Machine-learning estimates, not calculations

[surrogate r²SCAN+rVV10] Pnma Ni3B(001) deposited on F-43m SiC(110) (remark: this method failed a lab check: work of separation): separation work = 3.79 J m⁻²
[surrogate r²SCAN+rVV10] P63/mmc V2AlC(0001) on Pm-3n Mo3Si(110): separation work = 5.01 J m⁻²
[surrogate r²SCAN+rVV10] I-42m Zr3GeO8(101) deposited on Fm-3m Mg2Ge(110): separation work = 1.83 J m⁻²
[surrogate r²SCAN+rVV10] Pm-3m ScPt3(111) deposited on P41212 SiO2(101) (remark: this method failed a lab check: work of separation): separation work = 2.54 J m⁻²
[surrogate r²SCAN+rVV10] R-3m CdCN2(11-20) deposited on I4/mmm Cs2HgO2(110): separation work = 0.75 J m⁻²
[surrogate r²SCAN+rVV10] Pbcm CaNb2O4(100) deposited on Fm-3m NiO(100): separation work = 1.19 J m⁻²
[surrogate r²SCAN+rVV10] I4/mcm Nb5Si3(100) on I-42d CuBS2(101) (remark: this method failed a lab check: work of separation): separation work = 2.99 J m⁻²
[surrogate r²SCAN+rVV10] Ag(001) in contact with matlockite-type LaOBr(001) (remark: this method failed a lab check: a work of adhesion's change between two substrates): ideal work of separation (W_sep) = 0.43 J m⁻²